Rough figures, taken from calculations and perturbed at random.

We consider the Si_{Hf}–W_{Hf} complex in monoclinic HfO₂, for which the approximate PBE0 E_b (isolated defects minus complex) for (Si_{Hf}-W_{Hf})²⁺ from Si_{Hf}⁰ + W_{Hf}²⁺ is 0.58 eV.
The interstitial site energy in the bulk-like region of Si₀.₅Ge₀.₅, referenced to the main interfacial site that approximate HSE06 assigns to Li (interstitial) at the boundary between the Si₀.₅Ge₀.₅ layer and the underlying Ge(001) (1.55×10¹⁴/cm²) (remark: the alloy is an ordered stand-in) is -0.1 eV.
[approximate r²SCAN] The ΔE vs. main interface site (Ga site, 3rd atomic layer of GaN) for beryllium sitting on aluminum or gallium sites where the Al₀.₂₅Ga₀.₇₅N layer meets the underlying GaN(0001) (2.85×10¹⁴/cm²) is 0.00 eV.
Our approximate HSE06 estimate of the barrier height for electrons going from Si to Ge for the interface of Ge on Si(110) is about 0.02 eV.
Within the approximate r²SCAN approximation, the segregation energy per point defect for a Σ11(332) grain boundary in W with substitutional F at the loose site and substitutional H at the tight site takes the value -1.43 eV.
If you need the barrier height for electrons going from BiI₃ to phosphorene for a bilayer with phosphorene on top of BiI₃, approximate r2SCAN+rVV10 with HSE06 band edges gives 0.9 eV.
The impurity segregation energy from the bulk for the B-on-Ge defect in atomic layer 3 (site 2, next to 4 Ge atoms) of the Ge/amorphous Ti₀.₅₀Ge₀.₅₀ junction, sample 1, according to approximate r2SCAN (Ansatz, on VASP's structure), is -0.2 eV.
In this work, the energy of segregation to the interface from within GaAs for phosphorus substituted for arsenic at the interface of Al₀.₂₅Ga₀.₇₅As grown on GaAs(001) (1.56×10¹⁴/cm²) at the approximate r²SCAN level is -0.10 eV.
What does approximate r²SCAN give for the energy change on moving the impurity from the interior of GaAs to the interior of AlAs of tellurium substituted for arsenic at the interface of AlAs grown on GaAs(001) (1.56×10¹⁴/cm²)? about 0.1 eV.
What does approximate r²SCAN give for the E_b(sol–vac) (attraction positive) of diffusion of the Zn_{Ir}-V_{Ir} complex in Ir? 0.0 eV.
Question: For the In_{Hf}–La_{Hf} complex in monoclinic HfO₂ (P2₁/c, #14), what is the energy of the lowest-lying structure found with net charge -2 and pair distance 4.54 Å, referenced to the closest pair in approximate r²SCAN? Answer: about 0.01 eV.
